Properties predicted by machine learning.

We ran ML-DFT-r2SCAN on Nb₂AlC/InAlAs₂(110) and found that its interface energy is 0.7 J/m². We ran ML-DFT-r2SCAN on Hf on Ga2AsSb(110) and found that its interface energy is -0.5 J/m². We ran ML-DFT-r2SCAN on Ca₅Ag₃/ZnSe(110) and found that its interface energy is -2.5 J/m². We ran ML-DFT-r2SCAN on VNi3 on InGaP2(110) and found that its interface energy is 0.5 J/m². When YCo₅/3C-SiC(100) is calculated with ML-DFT-r2SCAN, the interface energy is 1.8 J/m². We ran ML-DFT-r2SCAN on ErSb on Ga2AsSb(110) and found that its interface energy is 0.5 J/m². We ran ML-DFT-r2SCAN on La₃S₄/H-terminated diamond(110) and found that its interface energy is 0.0 J/m². When Pt₇Cu/InAlAs₂(110) is calculated with ML-DFT-r2SCAN, the interface energy is -0.4 J/m². When PtIn2 on CdSe(0001) is calculated with ML-DFT-r2SCAN, the interface energy is 0.6 J/m². We ran ML-DFT-r2SCAN on PtSn₂/CdSe(0001̄) and found that its interface energy is 0.6 J/m². We ran ML-DFT-r2SCAN on Mg₅Ga₂/ZnO(0001̄) and found that its interface energy is -3.9 J/m². When ZrMo₂/diamond(110) is calculated with ML-DFT-r2SCAN, the interface energy is 3.4 J/m². We ran ML-DFT-r2SCAN on TaAl₃/Ga₂AsP(110) and found that its interface energy is 1.2 J/m². When Zr₆FeAl₂/Si(100), with Au segregation is calculated with ML-DFT-r2SCAN, the interface energy is -0.2 J/m². When MgB₂/ZnO(0001̄) is calculated with ML-DFT-r2SCAN, the interface energy is -3.3 J/m². When MoNi₃/β-Ga₂O₃(010) is calculated with ML-DFT-r2SCAN, the interface energy is 2.0 J/m². When LaNi₃/AlP(001) is calculated with ML-DFT-r2SCAN, the interface energy is -0.6 J/m². We ran ML-DFT-r2SCAN on RhSi/F-terminated diamond(100) and found that its interface energy is -2.4 J/m². We ran ML-DFT-r2SCAN on Pt₃Zn/GaAs(110) and found that its interface energy is 0.3 J/m². When CaGe/In₂AsP(001) is calculated with ML-DFT-r2SCAN, the interface energy is -0.4 J/m². When Nb₄N₅/In₂AsP(001) is calculated with ML-DFT-r2SCAN, the interface energy is 1.5 J/m². We ran ML-DFT-r2SCAN on Ta2B on Ga2AsSb(110) and found that its interface energy is 1.3 J/m². When TiSi2 on AlGaSb2(001) is calculated with ML-DFT-r2SCAN, the interface energy is 1.3 J/m². We ran ML-DFT-r2SCAN on HfSi₂/O-terminated diamond(111) and found that its interface energy is -5.6 J/m². We ran ML-DFT-r2SCAN on La2Ni3 on AlP(001) and found that its interface energy is -1.1 J/m². When V₂AlC/Si(111), with Y segregation is calculated with ML-DFT-r2SCAN, the interface energy is 0.2 J/m². When Ca₅Si₃/Ge(111) is calculated with ML-DFT-r2SCAN, the interface energy is -0.1 J/m². We ran ML-DFT-r2SCAN on Ni2B on c-BN(110) and found that its interface energy is 4.1 J/m². We ran ML-DFT-r2SCAN on PdIn/H-terminated diamond(110) and found that its interface energy is -0.1 J/m². When IrGe/AlGaSb₂(001) is calculated with ML-DFT-r2SCAN, the interface energy is 0.5 J/m². When Ag₃Sb/AlN(0001) is calculated with ML-DFT-r2SCAN, the interface energy is 1.9 J/m². When AuCu₃/In₂AsP(001) is calculated with ML-DFT-r2SCAN, the interface energy is 0.8 J/m².